Values estimated by a neural network for known or invented materials

ML-r²SCAN+rVV10 and r²SCAN run on TiN2Se6 (Cc) finished: maximum longitudinal piezoelectric stress coefficient = 0.21 C m⁻²
ML-r2SCAN run on CCaFNaO3 (P-62m, hexagonal) finished: maximum longitudinal piezoelectric stress coefficient = 0.33 C m⁻²